Calculated results with some random noise added

At the approximate HSE06 level, the nearest-neighbour pair of H at an interstitial site and a vacancy left by a missing Zn atom in zinc-blende ZnSe in F-43m shows a binding energy with pair and constituents neutral of 2.57 eV. According to approximate HSE06, substitutional Sn on the In sublattice beside S in place of one P atom in cubic InP in F-43m has a binding energy for E_F pinned at mid-gap of -0.84 eV. According to approximate HSE06, interstitial H and a vacancy left by a missing O atom side by side in anatase TiO2 in I41/amd (remark: the atom fills the vacancy) has a charge-neutral pair binding energy of 0.98 eV. According to approximate HSE06, the Hf-on-In substitution in the first coordination shell of one Si atom in place of a host In atom in bixbyite In2O3 has an equilibrium binding energy at the conduction band's bottom of 0.04 eV. At the approximate HSE06 level, a single O atom replacing F directly beside an extra H atom between lattice sites in CaF2 in Fm-3m shows a binding energy, neutral complex from neutral partners of 5 eV. At the approximate HSE06 level, a complex of Ga at a Zn site and the Zn vacancy in B4 ZnO shows a neutral complex dissociation energy of 2.81 eV. According to approximate HSE06, the nearest-neighbour configuration of the Si-on-C substitution and Al on the C sublattice in diamond has a fixed-charge binding energy for Al_C(-1) + Si_C(0) + 2 e⁻ → Al_C–Si_C(-3) of -3.68 eV. According to approximate HSE06, a nearest-neighbor pair of N at a C site and F substituting for C in 4H-SiC has a E_B (neutral) of 1.23 eV. At the approximate HSE06 level, the N_O-H_i complex in Si2N2O in Cmc21 shows a binding energy of the 0 complex of 3.02 eV. According to approximate HSE06, the 1NN complex of a single In atom replacing Cd with the Te vacancy in zinc-blende CdTe in F-43m has a binding energy of the complex formed via In_Cd(+1) + v_Te(0) → In_Cd–v_Te(+1) of 0.41 eV. According to approximate HSE06, a single Hf atom replacing In next to W at a site normally held by In in InGaZnO4 in P2/m (an ordered alloy) has a pair binding energy (Hf_In(+1) + W_In(+1) → Hf_In–W_In(+2)) of -0.29 eV. According to approximate HSE06, Be on Ga's site next to S on As's site in zinc-blende GaAs has a Fermi-level-dependent binding energy at mid-gap of 0.64 eV. At the approximate HSE06 level, Al on Si's site next to Mg on Si's site in α-quartz SiO2 (remark: the host may rearrange around Al_Si–Mg_Si(+2); the host may rearrange around Mg_Si(+1); a lower state of Mg_Si(+1) may be missing) shows a binding energy (positive if they attract) (Al_Si(+1) + Mg_Si(+1) → Al_Si–Mg_Si(+2)) of 1.85 eV. According to approximate HSE06, the Al_Mg-V_O complex in rock-salt MgO has a binding energy (positive if they attract) (between neutral defects) of 0.26 eV. At the approximate HSE06 level, C at a N site paired with the B vacancy in zinc-blende BN (remark: C_N–v_B(-3) may not be converged; C_N–v_B can rearrange into a lower defect; v_B(-3) may not be converged) shows a binding energy (positive if they attract) (Fermi level at the conduction band's bottom) of -2.93 eV. According to approximate HSE06, the P_Si-P_Si complex in beta-Si3N4 in P63/m has a binding energy associated with P_Si(+1) + P_Si(+1) → P_Si–P_Si(+2) of -0.68 eV. According to approximate HSE06, Cl on O's site next to N on O's site in α-Al2O3 in R-3c has a binding energy evaluated at mid-gap of 0.35 eV. At the approximate HSE06 level, a single Al atom replacing Hf with the Li interstitial as its nearest neighbour in monoclinic HfO2 shows a defect-pair binding energy for Al_Hf(0) + Li_i(+1) → Al_Hf–Li_i(+1) of 0.67 eV. At the approximate HSE06 level, silicon in place of one hafnium atom beside aluminum at a zirconium site in Hf0.5Zr0.5O2 in hafnia's polar orthorhombic form, with Hf and Zr in alternate (001) planes shows a neutral-state association energy of 0.15 eV. At the approximate HSE06 level, the Ca_Ga-V_N pair in α-GaN shows a E_B (neutral) of 4.04 eV. According to approximate HSE06, the 1NN complex of N substituting for O with N at a site normally held by O in quartz-type GeO2 (remark: the host may rearrange around N_O–N_O(+2)) has an energy released by the reaction N_O(+1) + N_O(+1) → N_O–N_O(+2) of 3.21 eV. At the approximate HSE06 level, P substituting for Se next to a vacant Se site in 2H-WSe2 in P63/mmc shows a neutral-state association energy of 0 eV. At the approximate HSE06 level, Se substituting for Si paired with Zn on the Si site in silicon shows a binding energy for all-neutral constituents of 3.03 eV. According to approximate HSE06, N in place of one S atom paired with O at a S site in 2H-WS2 in P63/mmc (remark: N_S–O_S(0) has its parts in two layers) has a fixed-charge binding energy for N_S(0) + O_S(0) → N_S–O_S(0) of 0.03 eV.